# Properties predicted by machine learning for possibly hypothetical materials

Task: estimate the ML-r2SCAN+rVV10 result for a (100) slab of Cl4 Rb2 Zn1 (No. 62).
Answer: E − E_VBM of occupied surface states 0.466 eV

Task: estimate the ML-r2SCAN+rVV10 result for Ca1 In1 P3 Si1 (No. 9).
Answer: magnetic moment 0.000 μ_B/atom

Q: What does ML-r2SCAN meta-GGA give for In4 Ir5 La2 P4 Sc5 (No. 2)?
A: The volumetric mass density is 8.58 g cm⁻³.

Task: estimate the ML-r2SCAN meta-GGA result for Ru2 Ta1 Ti3 (No. 123).
Answer: Pugh's ductility index (B/G) 2.09

Q: What does ML-r2SCAN meta-GGA give for Mg14Al6Zn7Sn9 (P2/m)?
A: The lowest principal unscreened plasma frequency is 3.22 eV.

Task: estimate the ML-r2SCAN meta-GGA result for Cu5 Rh6 Sc1 (No. 65).
Answer: ε2^inter(5 eV) 6.47

Task: estimate the ML-r2SCAN meta-GGA result for BaRuPtSi2 (I-4m2).
Answer: vt 2.64 km/s

Q: What does ML-r2SCAN meta-GGA give for Ag1 Al2 Ca1 (No. 166)?
A: The magnetic moment is 0.000 μ_B/atom.

Task: estimate the ML-r2SCAN+rVV10 result for Ag1 Cl3 Rb1 Tl1 (No. 63).
Answer: hole density-of-states effective mass 2.76 mₑ

Task: estimate the ML-r2SCAN meta-GGA result for Cr3 Fe2 Mg5 Nb5 (No. 38).
Answer: ρ0λ product 31.5 ×10⁻¹⁶ Ω m²

Task: estimate the ML-r2SCAN meta-GGA result for Ag12 Co1 In8 La4 Ru1 (No. 119).
Answer: modulus of elasticity in tension 66 GPa

Q: What does ML-r2SCAN+rVV10 give for F3 Ga1 H9 N3 (No. 14)?
A: The crystal binding energy relative to isolated atoms is 3.66 eV/atom.